# ML estimates for known or invented materials (not simulated directly)

Ga5Sb3Te3 (#25)
functional: ML-r²SCANh
remark: without LO-TO splitting
highest zone-center phonon frequency: 239 cm⁻¹

francium zinc fluoride (FrZn2F6) (#162)
functional: ML-PBEsol+U
remark: without LO-TO splitting
highest zone-center phonon frequency: 445 cm⁻¹

sodium actinium uranium sulfide (NaAc2US6) (#146)
functional: ML-r²SCAN+rVV10
remark: without LO-TO splitting
highest zone-center phonon frequency: 331 cm⁻¹

zinc platinum oxide (ZnPtO3) (#161)
functional: ML-r²SCAN
remark: without LO-TO splitting
highest zone-center phonon frequency: 679 cm⁻¹

Tm3O4F (#166)
functional: ML-r²SCAN
remark: without LO-TO splitting
highest zone-center phonon frequency: 606 cm⁻¹

chromium cobalt telluride (Cr21Co7Te36) (#143)
functional: ML-r²SCAN
remark: without LO-TO splitting
highest zone-center phonon frequency: 252 cm⁻¹

beryllium gallium hafnium nitride (BeGaHfN3) (#9)
functional: ML-r²SCAN
remark: without LO-TO splitting
highest zone-center phonon frequency: 804 cm⁻¹

potassium magnesium antimonide (KMgSb) (#129)
functional: ML-r²SCAN+rVV10
remark: without LO-TO splitting
highest zone-center phonon frequency: 268 cm⁻¹

Y3CaO2N2 (#115)
functional: ML-r²SCAN
remark: without LO-TO splitting
highest zone-center phonon frequency: 523 cm⁻¹

LaAu3C3 (Cm)
functional: ML-r²SCAN
remark: without LO-TO splitting
highest zone-center phonon frequency: 1613 cm⁻¹

InAgGe2Se6 (#163)
functional: ML-r²SCAN+rVV10
remark: without LO-TO splitting
highest zone-center phonon frequency: 300 cm⁻¹

hafnium tin oxide (Hf7SnO16) (#2)
functional: ML-r²SCANh
remark: without LO-TO splitting
highest zone-center phonon frequency: 792 cm⁻¹